Estimates, from a fitted model

# ML-estimated band gap energy [electron-volts]; ML-estimated Debye temperature Θ_D [kelvin]
Na3Nd9Ge4Se23, 2.0 232
Li₀.₆₆Ag₀.₃₄GaSe₂, 2.4 237
Sr₀.₉₅Ba₀.₀₅S (Pnma), 4.2 313
Ca₁.₉₆Sr₀.₀₄Ge (Pnma), 1.1 307
BiSeBr₀.₃F₀.₇, 1.2 155
H₉Na₂Ni₂Pr₃Te₃, 1.5 276
Pb₀.₉₇Hg₀.₀₃O₂, 1.6 295
Nb₀.₉Ti₀.₁O₂, 0.69 550
Be₀.₅₂Zn₀.₄₈Te, 2.7 270
Mo₀.₇W₀.₃S₂, 2.0 293
Ca₂O₆OsZn, 0.77 417
Sr₀.₁₇Ba₀.₈₃Si₂, 1.2 306
TeBr4, 2.4 113
Sn0.39Zr0.61Se2 (P-3m1), 1.0 201
Rb₂EuSnSe₄, 1.8 153
Ag₂MnGeS₄, 2.3 229
NaSr₄B₃O₉, 5.6 412
RbHgScS₃, 2.7 205
CI₃.₇₅Br₀.₂₅, 2.2 111
F₂, 6.1 157
Cl2O4 (P21/c), 4.3 192
Bi2Os2Se7, 0.27 171
Li1.84Ag0.16O, 4.4 680
Ga0.85Zr0.15P, 1.5 384